Neural-network predictions for known or invented materials (not first-principles results).

In0.3125Al0.3125Ga0.375As0.3125Sb0.6875/InAs on InP(001); ML-HSE06 + SOC (remark: this method failed a lab check); valence-band edge of In$_{0.3125}$Al$_{0.3125}$Ga$_{0.375}$As$_{0.3125}$Sb$_{0.6875}$ above that of InAs 0.45 eV
interface of Al$_{0.25}$In$_{0.75}$As with InAs$_{0.1875}$P$_{0.5}$Sb$_{0.3125}$, pseudomorphic on GaSb(001); ML-HSE06 + SOC (remark: this method failed a lab check); valence-band edge of In$_{0.75}$Al$_{0.25}$As above that of InAs$_{0.1875}$P$_{0.5}$Sb$_{0.3125}$ -0.19 eV
In0.125Ga0.875As/Al0.4375Ga0.5625As on Al0.4375Ga0.5625P(110); ML-HSE06 + SOC (remark: this method failed a lab check); valence-band edge of In$_{0.125}$Ga$_{0.875}$As above that of Al$_{0.4375}$Ga$_{0.5625}$As 0.35 eV
interface of Ge$_{0.375}$Si$_{0.625}$ with Ge$_{0.0625}$Si$_{0.9375}$, pseudomorphic on Si$_{0.875}$Sn$_{0.125}$(110); ML-HSE06 + SOC (remark: this method failed a lab check); valence-band edge of Si$_{0.625}$Ge$_{0.375}$ above that of Si$_{0.9375}$Ge$_{0.0625}$ 0.17 eV
In0.1875Al0.8125As0.5P0.5/InAs on GaAs(001); ML-HSE06 + SOC (remark: this method failed a lab check); valence-band edge of In$_{0.1875}$Al$_{0.8125}$As$_{0.5}$P$_{0.5}$ above that of InAs -0.96 eV
interface of CdTe$_{0.25}$Se$_{0.75}$ with GaSb, pseudomorphic on CdTe(001); ML-HSE06 + SOC (remark: this method failed a lab check); valence-band edge of CdSe$_{0.75}$Te$_{0.25}$ above that of GaSb -1.07 eV
interface of Ge with Hg$_{0.3125}$Zn$_{0.6875}$S$_{0.75}$Te$_{0.25}$, pseudomorphic on GaAs$_{0.3125}$Sb$_{0.6875}$(110); ML-HSE06 + SOC (remark: this method failed a lab check); valence-band edge of Ge above that of Hg$_{0.3125}$Zn$_{0.6875}$S$_{0.75}$Te$_{0.25}$ 1.05 eV
In0.1875Al0.125Ga0.6875As/In0.0625Al0.9375As0.5P0.5 on InP(001); ML-HSE06 + SOC (remark: this method failed a lab check); valence-band edge of In$_{0.1875}$Al$_{0.125}$Ga$_{0.6875}$As above that of In$_{0.0625}$Al$_{0.9375}$As$_{0.5}$P$_{0.5}$ 0.51 eV
interface of Ga$_{0.0625}$In$_{0.9375}$As with CdSe, pseudomorphic on InAs(110); ML-HSE06 + SOC (remark: this method failed a lab check); valence-band edge of In$_{0.9375}$Ga$_{0.0625}$As above that of CdSe 0.80 eV
interface of In$_{0.625}$Al$_{0.375}$As$_{0.5625}$P$_{0.4375}$ with In$_{0.1875}$Al$_{0.125}$Ga$_{0.6875}$As$_{0.0625}$P$_{0.9375}$, pseudomorphic on GaAs(001); ML-HSE06 + SOC (remark: this method failed a lab check); valence-band edge of In$_{0.625}$Al$_{0.375}$As$_{0.5625}$P$_{0.4375}$ above that of In$_{0.1875}$Al$_{0.125}$Ga$_{0.6875}$As$_{0.0625}$P$_{0.9375}$ 0.18 eV
Cd0.75Mg0.25S/Al0.6875Ga0.3125As0.4375P0.5625 on Ge(110); ML-HSE06 + SOC (remark: this method failed a lab check); valence-band edge of Cd$_{0.75}$Mg$_{0.25}$S above that of Al$_{0.6875}$Ga$_{0.3125}$As$_{0.4375}$P$_{0.5625}$ -1.19 eV
In0.6875Ga0.3125P/Cd0.0625Mg0.9375S on In0.25Al0.75As(001); ML-HSE06 + SOC (remark: this method failed a lab check); valence-band edge of In$_{0.6875}$Ga$_{0.3125}$P above that of Cd$_{0.0625}$Mg$_{0.9375}$S 1.86 eV
interface of Al$_{0.75}$Ga$_{0.25}$As$_{0.5625}$Sb$_{0.4375}$ with InAs, pseudomorphic on Al$_{0.5}$Ga$_{0.5}$Sb(001); ML-HSE06 + SOC (remark: this method failed a lab check); valence-band edge of Al$_{0.75}$Ga$_{0.25}$As$_{0.5625}$Sb$_{0.4375}$ above that of InAs 0.13 eV
interface of InP with CdSe$_{0.125}$S$_{0.875}$, pseudomorphic on In$_{0.625}$Al$_{0.375}$As(001); ML-HSE06 + SOC (remark: this method failed a lab check); valence-band edge of InP above that of CdS$_{0.875}$Se$_{0.125}$ 0.79 eV
Hg0.4375Zn0.25Cd0.3125Te/Cd0.75Mg0.25Se0.0625Te0.9375 on Hg0.6875Zn0.3125Te(001); ML-HSE06 + SOC (remark: this method failed a lab check); valence-band edge of Hg$_{0.4375}$Zn$_{0.25}$Cd$_{0.3125}$Te above that of Cd$_{0.75}$Mg$_{0.25}$Se$_{0.0625}$Te$_{0.9375}$ 0.39 eV
interface of AlP$_{0.625}$As$_{0.375}$ with AlP$_{0.8125}$As$_{0.1875}$, pseudomorphic on GaAs(110); ML-HSE06 + SOC (remark: this method failed a lab check); valence-band edge of AlAs$_{0.375}$P$_{0.625}$ above that of AlAs$_{0.1875}$P$_{0.8125}$ 0.07 eV